Surrogate-model predictions

* zinc (0001)/palladium monosilicide (111) interface: surrogate r2SCAN+rVV10 (remark: this method has passed no lab check, and failed one on pairs that react) ideal work of separation 1.64 J/m2
* potassium fluoride (100)/HoNiSb (110) interface: surrogate r2SCAN+rVV10 ideal work of separation 0.6 J/m2
* Nb5B6 (010)/thorium monotelluride (110) interface: surrogate r2SCAN+rVV10 ideal work of separation 2.88 J/m2
* hexagonal cobalt (0001)/lithium telluride (110) interface: surrogate r2SCAN+rVV10 (remark: this method failed a lab check: work of separation) ideal work of separation 1.09 J/m2
* sodium (110)/Ba2PdF6 (100) interface: surrogate r2SCAN+rVV10 (remark: this method failed a lab check: work of separation) ideal work of separation 1.02 J/m2
* nickel (110)/calcium chromate (101) interface: surrogate r2SCAN+rVV10 (remark: this method failed a lab check: work of separation) ideal work of separation 1.62 J/m2
* Fm-3m ScS(100) on Pm-3m Mg3NF3(100): surrogate r2SCAN+rVV10 (remark: this method failed a lab check: work of separation) ideal work of separation 0.49 J/m2
* Fm-3m Pt(110) on Cmc21 MoP2(010): surrogate r2SCAN+rVV10 ideal work of separation 3.27 J/m2